Estimates from a network trained on simulations for known or invented materials (not simulated directly)

Calculations on the (001) surface of KI2 (I4/mmm) with ML-DFT-r2SCAN yield a meta-GGA (r2SCAN) adsorption energy for *N of 2.33 eV. Calculations on Al2 P1 Sb1(112) surface (#115) with an ML model of the study of adsorption in HSE06 (starting from r²SCAN's structures) yield an E_ads(H) from HSE06 of 0.35 eV. With an ML model of the study of adsorption in HSE06+D4 (starting from r²SCAN+rVV10's structures), we obtain for Ni2 Si5(001) surface (#139) an adsorption energy E_ads of CO calculated using HSE06 with the D4 dispersion correction of -0.54 eV. With an ML model of the study of adsorption in HSE06+D4 (starting from r²SCAN's structures), we obtain for the (110) surface of WTe3O12 (P-1) a HSE06-D4 Ead of H of -2.37 eV. Calculations on Bi2 Cu1 Te4(0001) surface (#166) with ML-RPBE yield an E_ads of CO (RPBE) of 0.00 eV. With ML-RPBE, we obtain for Ba4 Ir2 O12 Sn1(0001) surface (#166) an energy of nitrogen adsorption with the revised Perdew–Burke–Ernzerhof (RPBE) functional of 2.60 eV. With an ML model of the study of adsorption in HSE06+D4 (starting from r²SCAN+rVV10's structures), we obtain for Al1 Co1 Li2(112) surface (#44) a HSE06-D4 Ead of S of -2.76 eV. With ML-RPBE, we obtain for Cd1 Se2 Zn1(110) surface (#122) an energy of nitrogen adsorption with the revised Perdew–Burke–Ernzerhof (RPBE) functional of 2.65 eV. Calculations on Nb1 O8 Ti7(100) surface (#225) with ML-DFT-r2SCAN yield a meta-GGA (r2SCAN) adsorption energy for *H of -0.72 eV. Calculations on C1 W1(10-10) surface (#186) with an ML model of the study of adsorption in HSE06 (starting from r²SCAN's structures) yield an OH adsorption energy (HSE06) of -1.42 eV. With ML-DFT-r2SCAN, we obtain for the (001) surface of Pu2SiSb2AsPd2Pb2 (Pmmm) an energy of adsorption of CO (r²SCAN meta-GGA) of -0.55 eV. Calculations on the (001) surface of HfVGa8 (Pmma) with ML-RPBE yield an energy of oxygen adsorption with the revised Perdew–Burke–Ernzerhof (RPBE) functional of -0.04 eV. Calculations on Al1 Ir1 Ti1(10-11) surface (#194) with ML-DFT-r2SCAN yield a meta-GGA (r2SCAN) adsorption energy for *C of 1.85 eV. Calculations on Pd3 Se4(0001) surface (#166) with ML-DFT-r2SCAN yield a meta-GGA (r2SCAN) adsorption energy for *N of 2.16 eV. With ML-DFT-r2SCAN, we obtain for the (100) surface of MoIr7 (Fm-3m) an energy of adsorption of CO (r²SCAN meta-GGA) of -2.38 eV. Calculations on Cu2 In1 Ti2(101) surface (#136) with ML-RPBE yield an energy of hydrogen adsorption with the revised Perdew–Burke–Ernzerhof (RPBE) functional of -0.74 eV. With ML-DFT-r2SCAN, we obtain for the (0001) surface of DyAlBr6 (P312) a meta-GGA (r2SCAN) adsorption energy for *H of 1.67 eV. Calculations on B2 Nb3(201) surface (#127) with ML-RPBE yield an energy of hydrogen adsorption with the revised Perdew–Burke–Ernzerhof (RPBE) functional of -0.95 eV. With ML-RPBE, we obtain for the (130) surface of Ag2CdSnTe4 (I-4) an E_ads of H2O (RPBE) of -0.41 eV. With an ML model of the study of adsorption in HSE06+D4 (starting from r²SCAN's structures), we obtain for Cu1 La1 P2(110) surface (#129) a HSE06-D4 Ead of O of -1.00 eV. Calculations on K1 S3 U1(001) surface (#140) with ML-DFT-r2SCAN yield a meta-GGA (r2SCAN) adsorption energy for *S of 0.28 eV. With ML-RPBE, we obtain for Al2 Ge4 Hf2 La3(11-21) surface (#180) an energy of sulfur adsorption with the revised Perdew–Burke–Ernzerhof (RPBE) functional of -2.81 eV. With ML-RPBE, we obtain for Ba1 Ge3 Ir4(011) surface (#6) an energy of oxygen adsorption with the revised Perdew–Burke–Ernzerhof (RPBE) functional of 0.27 eV. Calculations on Fe1 Si1(112) surface (#141) with ML-BEEF-vdW, on RPBE's structures yield an energy of adsorption Ead of hydrogen at the BEEF-vdW level of -0.29 eV. Calculations on Au1 Cr2 Fe2 Mn2 Pd1(01-18) surface (#166) with an ML model of the study of adsorption in HSE06 (starting from r²SCAN+rVV10's structures) yield an E_ads(S) from HSE06 of -2.49 eV. With ML-DFT-r2SCAN, we obtain for Co2 Nb1 P1(110) surface (#225) a meta-GGA (r2SCAN) adsorption energy for *H of -0.88 eV. Calculations on Ba1 Ir1(10-10) surface (#194) with ML-DFT-r2SCAN yield a meta-GGA (r2SCAN) adsorption energy for *S of -2.62 eV. With ML-DFT-r2SCAN, we obtain for Cu1 Pb2(110) surface (#140) a meta-GGA (r2SCAN) adsorption energy for *F of -0.44 eV. With an ML model of the study of adsorption in HSE06 (starting from r²SCAN's structures), we obtain for Ba3 Fe2 O6(001) surface (#139) a HCOO adsorption energy (HSE06) of -0.29 eV. With ML-RPBE, we obtain for Pt3 Se4(111) surface (#227) an E_ads of OH (RPBE) of 0.71 eV. With ML-RPBE, we obtain for In3 N4 Y1(0001) surface (#160) an energy of oxygen adsorption with the revised Perdew–Burke–Ernzerhof (RPBE) functional of 1.18 eV. Calculations on the (010) surface of HgBe2Te3 (Cc) with an ML model of the study of adsorption in HSE06+D4 (starting from r²SCAN+rVV10's structures) yield a HSE06-D4 Ead of O of 0.58 eV.